Estimates, from a fitted model

# ML-estimated formation enthalpy [eV/atom]; ML-estimated Young's modulus [gigapascals]; ML-estimated atomic volume [Å³]
InS₀.₂Se₀.₈I is -0.62 24 34.4
KGa₂Te₂Cl₃ is -1.19 25 30.4
Cs2CdNi2Cl8 is -1.55 26 26.7
VFe₂F₉ is -2.71 54 13.18
InIBr₂ is -0.90 19 34.1
Na₂ZnSnSe₄ is -0.88 29 25.5
As₃Si is -0.07 71 20.5
Li₆ErTaCr₃O₁₆ is -2.36 80 11.88
HAg [Pm3̄m] is 0.19 54 11.11
Pr₂NiSeO₃ is -2.70 130 15.71
YAs₃ is -0.77 100 21.5
Na₂CS₃ is -0.72 22 21.5
ErBrO [R3̄m] is -3.29 65 20.2
SrMg(SiO₃)₂ is -3.33 160 11.64
ReSb is 0.07 180 19.33
HfAl₁.₁₁Zn₁.₈₉ is -0.41 180 16.44